The numbers that follow are not calculations or measurements: all are machine-learned estimates of what the specified method would give. Some random noise has been added.

For Pt(001)/rutile-structured RuO2(101) with 9.6 atoms of sulfur per square nanometre between film and substrate (remark: not checked against measurements), the relaxed separation energy per unit area at the ML-estimated DFT-r2SCAN level of theory is 0.3 J/m2.
With exchange and correlation described by ML-estimated r2SCAN+rVV10, the work of separation (relaxed, with the impurity staying on whichever surface gives the lower energy) for the interface between Sb(0001) and B-terminated aluminium diboride-structured ScB2(11-21) containing sulfur at a dose of 6.7e14 cm^-2 (remark: this method has passed no lab check, and failed one on pairs that react) is about 0.56 J/m2.
At the ML-estimated DFT-HSE06 level, the Eb for neutral pair from neutral constituents (energy cost of separating the pair) for Sr_Ge-Ga_Si in zinc-blende Si0.5Ge0.5 (F-43m, cubic, long-range-ordered alloy) is 0.67 eV.
Question: For an indium–molybdenum defect pair (In_Zr–Mo_Zr) in monoclinic zirconium dioxide (P2_1/c), what is the pair binding energy (isolated defects minus complex) for neutral pair from neutral constituents in ML-estimated DFT-HSE06? Answer: about 1.18 eV.
In ML-estimated DFT-HSE06, the complex binding energy for neutral pair from neutral constituents (energy released on pairing) associated with a missing Sb atom complexed with Pt at an interstitial site in GaSb-I is 3.12 eV.
In this work, the separation energy per unit area (after relaxation, impurity kept on the side that minimizes the energy) for an interface holding 7.0e14 atoms/cm² of fluorine between Sn(100) and anti-anatase-structured Mo2N(100) (remark: not checked against measurements) at the ML-estimated DFT-r2SCAN level is 0.49 J/m2.
Next is Sb(0001) on K2NiF4-structured Sr2TiO4(001) with a sheet density of 5.8e14 hydrogen atoms per cm² where the two meet (remark: this method failed a lab check: a work of adhesion's change between two substrates), where ML-estimated r2SCAN+rVV10 puts the relaxed work of separation at 0.3 J/m2.
Density functional theory with ML-estimated DFT-HSE06 puts the binding energy for neutral defects (> 0 is attractive) for a vacancy of Ti next to interstitial Pd in anatase TiO2 (I41/amd) at about 5.9 eV.
Using ML-estimated r2SCAN+rVV10, we find that the relaxed interfacial work of separation for the Ta(110)/Fe2P-structured Pd2Si(10-11) stack with 8.2 chlorine atoms per square nanometre between the layers (remark: this method has passed no lab check, and failed one on pairs that react) is 0.4 J/m2.
What does ML-estimated DFT-HSE06 give for the binding energy (neutral pair from neutral constituents, energy cost of separating the pair) of Fe at the B position neighboring Se at the As position (FeB–SeAs) in cubic BAs (F-43m)? 0.97 eV.
Here the work of separation (relaxed separated slabs minus the joined interface, per unit area, with the impurity on its preferred side) for a layer of NiAl(110) on a substrate of α-MoB-structured MoB(110) with phosphorus at 6.3 atoms per nm² sandwiched between them (remark: this method has passed no lab check, and failed one on pairs that react) is given by ML-estimated r2SCAN+rVV10 as about 2.14 J/m2.
If you need the relaxed separation energy per unit area for the Ru(0001)/rock salt-structured MgO(110) boundary decorated with 9.6 atoms of carbon per square nanometre (remark: this method failed a lab check: a work of adhesion's change between two substrates), ML-estimated r2SCAN+rVV10 gives 2.1 J/m2.
The ML-estimated DFT-r2SCAN result for the interface segregation energy of the B_i defect placed at the Cr-on-Si(001) interface (remark: an idealized interface) is -3.8 eV.
For reference, the ML-estimated DFT-r2SCAN bulk-to-interface transfer energy (dopant energy at the best interface site minus that in the semiconductor) for sodium at an interstitial site located at the SiGe(110)/PtGa2 boundary (remark: an idealized interface) is about -1.41 eV.
The segregation energy (energy change on moving the dopant from inside the semiconductor to its most stable interface site) obtained with ML-estimated DFT-r2SCAN for one copper atom in an interstitial position at the Ge(110) face beneath a layer of YSi (remark: an idealized interface) is about -1.86 eV.
Method: ML-estimated DFT-r2SCAN; property: interface segregation energy; structure: an interstitial nitrogen atom at the plane of contact between ZrSi2 (C49) and SiGe(110) (remark: an idealized interface); value: -2.55 eV.
Based on ML-estimated r2SCAN+rVV10, the relaxed separation energy per unit area for RuAl(110)/orthorhombic perovskite-structured LaScO3(001) with phosphorus impurities at 5.4e14 cm⁻² between film and substrate (remark: this method failed a lab check: a work of adhesion's change between two substrates) is estimated at about 0.92 J/m2.
Note on an interstitial Au atom neighboring an interstitial vanadium atom in zinc-blende Si0.5Ge0.5 (chemically ordered alloy): E_bind (neutral defects, positive means attraction) with ML-estimated DFT-HSE06 is 0.91 eV.
